Surrogate-model predictions

{"compound": "zinc-blende SiGe", "system": "O interstitial defect neighboring a substitutional S impurity at the Si site, long-range-ordered alloy", "method": "ML-estimated DFT-HSE06", "remark": "shallow levels aren't counted", "charge-state transition level (2+/1+) referenced to the VBM [eV]": 0.41}